Approximate values from a learned model for possibly hypothetical materials:

Bi₂Cd₂Ca₃Sb₄ in No. 164 by ML-DFT-r2SCAN -> unscreened plasma frequency 1.19 eV
V₂BaF₈ in No. 2 by ML-r²SCAN+U and HSE06 -> static dielectric constant 8.8
Ra2YScH2O4 in C2/c by ML-DFT-r2SCAN -> incompressibility 85 GPa
Ba7SrCu8O20 in R3 by ML-DFT-r2SCAN -> G 34.4 GPa
Sr₅Te₄Se (110) in No. 139 by ML-r²SCAN+rVV10 -> surface energy 0.45 J m⁻²
Pb₅FrNa₆Br₁₈ in No. 2 by ML-r²SCAN+rVV10 -> G 7.8 GPa
RuGa₁₅Li₁₆O₂₄S₈ in No. 1 by ML-DFT-r2SCAN -> ΔEf -1.87 eV per atom
Zr₅Te₄(110)/GaAs(111)B, coincidence cell 2 by ML-r²SCAN+rVV10 (remark: this method failed a lab check) -> interfacial work of separation 1.04 J m⁻²